Learned estimates of DFT results (not simulated directly).

We ran ML-r²SCAN+U shifted to the HSE06 gap on BaFe(PO4)2 (P-3, No. 147) and found that its real refractive index (589 nm) is 1.9.

When Li2NiSnF8 (P2/m, No. 10) is calculated with ML-r²SCAN+U shifted to the HSE06 gap, the real refractive index (589 nm) is 1.5.

We ran ML-r²SCAN+rVV10 shifted to the HSE06 gap on C15H18Nb2O2S (P-1, No. 2) and found that its real refractive index (589 nm) is 2.0.

When AlCrO3 (C2/c, No. 15) is calculated with ML-r²SCAN+U shifted to the HSE06 gap, the real refractive index (589 nm) is 1.9.

When Rb3AgTh2S6 (C2/m, No. 12) is calculated with ML-r²SCAN+rVV10 shifted to the HSE06 gap, the real refractive index (589 nm) is 2.3.

When Na2MgZnF6 (P4/mmm, No. 123) is calculated with ML-r²SCAN shifted to the HSE06 gap, the real refractive index (589 nm) is 1.4.

When AlGa(PO4)2 (P21/m) is calculated with ML-r²SCAN+U shifted to the HSE06 gap, the real refractive index (589 nm) is 1.6.

We ran ML-r²SCAN+rVV10 shifted to the HSE06 gap on C4H5AgN4S2 (Pm, No. 6) and found that its real refractive index (589 nm) is 1.9.